Surrogate-model predictions:

Crystal  Symmetry  Method  Plasma energy [eV]
ZnSn4  I4/mmm  ML-r2SCAN  9.17
La₇Si₁₄AgIr₁₄Pt₃  I4/mmm  ML-r2SCAN  3.12
NiGe₄  P3₁21  ML-r2SCAN  3.25
La₂Pd₃ZnSb₄  P-4m2  ML-r2SCAN  3.28
Mg₅NiRh₄  P4/mmm  ML-r2SCAN  5.78
ZrTaFe₆Ni₄  Cmc2₁  ML-r2SCAN  2.52
TaIrMg  P-62m  ML-r2SCAN  3.34
Fe₈Si₉Te₆Ir₁₂  I-43d  ML-r2SCAN  1.42